Surrogate-model predictions

We ran ML-predicted r2SCAN+rVV10 on rhombohedral LaAlO3(0001) with a rhombohedral RhF3(01-12) overlayer and found that its work of separation is 2.1 J/m².
When rhombohedral Ba3Nb2O8(0001) with a hexagonal LaZn5(0001) overlayer is calculated with ML-predicted r2SCAN+rVV10 (remark: this method failed a lab check: work of separation), the work of separation is 0.38 J/m².
We ran ML-predicted r2SCAN+rVV10 on cubic ZrIr3(100) with a cubic Fe4N(111) overlayer and found that its work of separation is 5.74 J/m².
We ran ML-predicted r2SCAN+rVV10 on trigonal ZrSe2(0001) with a B2 TiTc(111) overlayer (remark: this method failed a lab check: work of separation) and found that its work of separation is 1.77 J/m².
When Cmc21 MoP2(111) on P63/mmc V2AlC(0001) is calculated with ML-predicted r2SCAN+rVV10, the work of separation is 4.54 J/m².
We ran ML-predicted r2SCAN+rVV10 on bcc W(111) with a β′-NbRu(101) overlayer and found that its work of separation is 5.02 J/m².
We ran ML-predicted r2SCAN+rVV10 on hexagonal Ta2GaC(0001) with a L21 Co2FeAl(110) overlayer and found that its work of separation is 5.13 J/m².
We ran ML-predicted r2SCAN+rVV10 on P63/mmc Ti(0001) on P4/mmm Ba2Nb5O9(001) and found that its work of separation is 2.82 J/m².
When cubic Cs2SnCl6(100) with a fcc Pt(100) overlayer is calculated with ML-predicted r2SCAN+rVV10 (remark: this method failed a lab check: work of separation), the work of separation is 0.41 J/m².
When trigonal Sm2O2Se(01-11) with a marcasite-type CuSe2(001) overlayer is calculated with ML-predicted r2SCAN+rVV10 (remark: this method failed a lab check: work of separation), the work of separation is 0.58 J/m².
We ran ML-predicted r2SCAN+rVV10 on P-6m2 ZrTe(11-20) on C2/c BiVO4(11-1) (remark: this method failed a lab check: work of separation) and found that its work of separation is 1.46 J/m².
We ran ML-predicted r2SCAN+rVV10 on orthorhombic Sb2Se3(101) with a rhombohedral SrCN2(01-12) overlayer and found that its work of separation is 0.33 J/m².
When tetragonal K2PtCl4(001) with a hexagonal NbSe2(0001) overlayer is calculated with ML-predicted r2SCAN+rVV10 (remark: this method failed a lab check: work of separation), the work of separation is 0.19 J/m².
We ran ML-predicted r2SCAN+rVV10 on zinc-blende AlSb(100) with an antifluorite Li2O(111) overlayer and found that its work of separation is 0.5 J/m².
We ran ML-predicted r2SCAN+rVV10 on half-Heusler YPtSb(110) with a cubic TaC(100) overlayer (remark: this method failed a lab check: work of separation) and found that its work of separation is 1.59 J/m².
We ran ML-predicted r2SCAN+rVV10 on cubic ZnGa2O4(100) with a tetragonal PbClF(001) overlayer and found that its work of separation is 1.05 J/m².
We ran ML-predicted r2SCAN+rVV10 on C40 TaGe2(10-10) with a tetragonal Mo5Si3(110) overlayer and found that its work of separation is 3.53 J/m².
We ran ML-predicted r2SCAN+rVV10 on P21/m NbSe3(10-1) on P63/mmc NiAs(10-10) and found that its work of separation is 0.4 J/m².
We ran ML-predicted r2SCAN+rVV10 on cubic MgS(100) with a monoclinic As2Te3(100) overlayer and found that its work of separation is 0.24 J/m².
When cubic CoCr2O4(100) with an antiperovskite Ti3InN(100) overlayer is calculated with ML-predicted r2SCAN+rVV10 (remark: this method failed a lab check: work of separation), the work of separation is 4.43 J/m².
When fcc Rh(110) with an orthorhombic Fe3C(010) overlayer is calculated with ML-predicted r2SCAN+rVV10, the work of separation is 5.11 J/m².
When δ-ZnCl2(100) with a cubic BaSnO3(100) overlayer is calculated with ML-predicted r2SCAN+rVV10, the work of separation is 0.96 J/m².
We ran ML-predicted r2SCAN+rVV10 on P6/mmm MgB2(10-11) on I4/m Nb5Te4(110) and found that its work of separation is 1.1 J/m².
When orthorhombic CaTiO3(010) with a cubic BeSe(110) overlayer is calculated with ML-predicted r2SCAN+rVV10, the work of separation is 1.09 J/m².